Surrogate-model predictions

When F on P's site next to F on P's site in zinc-blende InP (F-43m) is calculated with ML-HSE06, the binding energy Eb (> 0 is attractive) for F_P[+] + F_P[+] -> (F_P–F_P)[2+] is 1.07 eV.
We ran surrogate HSE06 on a N substitutional on O neighboring Li in an interstitial position in polar orthorhombic hafnium oxide (Pca21, orthorhombic) and found that its binding energy Eb (> 0 is attractive) for N_O[3+] + Li_i[+] -> (N_O–Li_i)[4+] is -0.3 eV.
When Mn on Al's site next to Re on Al's site in wurtzite AlN (P63mc) is calculated with ML-HSE06, the binding energy Eb (> 0 is attractive) for p-type limit, EF = Ev is -1.92 eV.
We ran ML-HSE06 on a C substitutional on In neighboring a Ge substitutional on In in bixbyite indium oxide and found that its binding energy Eb (> 0 is attractive) for EF = Ev + Eg/2 is 0.35 eV.
When a Mg substitutional neighboring a S substitutional in germanium is calculated with ML-estimated HSE06, the binding energy Eb (> 0 is attractive) for neutral defects is 2.71 eV.
When Sn on Ga's site next to interstitial F in wurtzite GaN (P63mc) is calculated with ML-estimated HSE06, the binding energy Eb (> 0 is attractive) for n-type limit, EF = Ec is 0.62 eV.
When an As substitutional on Si neighboring a Na substitutional on Si in α-quartz silica (P3221, trigonal) is calculated with ML-predicted HSE06, the binding energy Eb (> 0 is attractive) for neutral defects is 4.51 eV.
When a Be substitutional on Si neighboring a vanadium substitutional on Si in 4H-silicon carbide is calculated with estimated HSE06, the binding energy Eb (> 0 is attractive) for neutral defects is 1.45 eV.
We ran surrogate HSE06 on Cl in an interstitial position neighboring N in an interstitial position in zinc oxide and found that its binding energy Eb (> 0 is attractive) for Cl_i[+] + N_i[+] -> (Cl_i–N_i)[2+] is 0 eV.
When a Zn-on-O antisite defect neighboring a vacant Zn site in IGZO (P2/m, monoclinic) (atomically ordered alloy) is calculated with ML-predicted HSE06, the binding energy Eb (> 0 is attractive) for Zn_O[4+] + Va_Zn[2−] -> (Zn_O–Va_Zn)[2+] is 5 eV.
We ran ML-HSE06 on a vacant Al site neighboring a vacant Al site in alpha-alumina and found that its binding energy Eb (> 0 is attractive) for Va_Al[2−] + Va_Al[2−] -> (Va_Al–Va_Al)[4−] is -0.17 eV.
When a Be substitutional on La neighboring a Zn substitutional on Al in rhombohedral lanthanum aluminate (R-3c, rhombohedral) is calculated with surrogate HSE06, the binding energy Eb (> 0 is attractive) for Be_La[+] + Zn_Al[+] -> (Be_La–Zn_Al)[2+] is 0.81 eV.
When a C substitutional on N neighboring Fe in an interstitial position in beta-silicon nitride is calculated with surrogate HSE06, the binding energy Eb (> 0 is attractive) for C_N[0] + Fe_i[+] -> (C_N–Fe_i)[+] is 1.37 eV.
When Sc on Y's site next to interstitial K in cubic Y2O3 (Ia-3) is calculated with surrogate HSE06, the binding energy Eb (> 0 is attractive) for Sc_Y[0] + K_i[+] -> (Sc_Y–K_i)[+] is 0.29 eV.
When Mn in an interstitial position neighboring Mn in an interstitial position in gallium arsenide is calculated with ML-estimated HSE06, the binding energy Eb (> 0 is attractive) for neutral defects is 0.65 eV.
We ran estimated HSE06 on H in an interstitial position neighboring K in an interstitial position in cubic diamond (carbon) and found that its binding energy Eb (> 0 is attractive) for neutral defects is 3.41 eV.
When Fe on Ga's site next to Fe on Ga's site in beta-Ga2O3 (C2/m) is calculated with ML-predicted HSE06, the binding energy Eb (> 0 is attractive) for neutral defects is 0.1 eV.
We ran estimated HSE06 on a Ga-on-Sb antisite defect neighboring Cl in an interstitial position in gallium antimonide and found that its binding energy Eb (> 0 is attractive) for neutral defects is 1.28 eV.
When B on Mo's site next to interstitial F in 2H-MoS2 (P63/mmc) is calculated with estimated HSE06, the binding energy Eb (> 0 is attractive) for B_Mo[0] + F_i[−] -> (B_Mo–F_i)[−] is 0.59 eV.
When a Li substitutional on Be neighboring a Te substitutional on O in bromellite (beryllium oxide) is calculated with ML-estimated HSE06, the binding energy Eb (> 0 is attractive) for EF = Ev + Eg/2 is 0.34 eV.
When a P substitutional on Ge neighboring a S substitutional on O in α-quartz germanium dioxide (P3121, trigonal) is calculated with ML-predicted HSE06, the binding energy Eb (> 0 is attractive) for P_Ge[+] + S_O[2+] -> (P_Ge–S_O)[3+] is -1.42 eV.
When Mo on B's site next to interstitial B in BN (F-43m) is calculated with estimated HSE06, the binding energy Eb (> 0 is attractive) for Mo_B[0] + B_i[+] -> (Mo_B–B_i)[+] is 1.69 eV.
We ran ML-HSE06 on a Ti substitutional on Hf neighboring Be in an interstitial position in ordered Hf0.5Zr0.5O2 (Pc, monoclinic) (atomically ordered alloy) and found that its binding energy Eb (> 0 is attractive) for Ti_Hf[−] + Be_i[2+] -> (Ti_Hf–Be_i)[+] is 0.98 eV.
We ran estimated HSE06 on a Sc substitutional on B neighboring a Zr substitutional on B in cubic boron arsenide and found that its binding energy Eb (> 0 is attractive) for Sc_B[0] + Zr_B[+] -> (Sc_B–Zr_B)[+] is 0.09 eV.
When a vacant Zr site neighboring K in an interstitial position in monoclinic zirconia is calculated with ML-estimated HSE06, the binding energy Eb (> 0 is attractive) for Va_Zr[4−] + K_i[+] -> (Va_Zr–K_i)[3−] is 2.84 eV.
When a Zr substitutional on Mg neighboring H in an interstitial position in magnesium oxide is calculated with estimated HSE06, the binding energy Eb (> 0 is attractive) for Zr_Mg[0] + H_i[−] -> (Zr_Mg–H_i)[−] is 0.75 eV.